Estimated by a model fitted to DFT

1. Fd-3m LaNi2(100) on Pmn21 WTe2(001): estimated r2SCAN+rVV10 separation work 1.15 J/m^2
2. Ni (001)/ζ-Fe2N-structured Mo2C (101): estimated r2SCAN+rVV10 (remark: this method has passed no lab check, and failed one on pairs that react) ideal work of separation (W_sep) 4.26 J/m^2
3. film of CrB (010) [Cmcm] on WSi2 (001) [I4/mmm]: estimated r2SCAN+rVV10 separation work 4.76 J/m^2
4. Pmc21 AlInN2(100) [wurtzite (11-20)] on Pnma CaZrO3(010): estimated r2SCAN+rVV10 separation work 2.74 J/m^2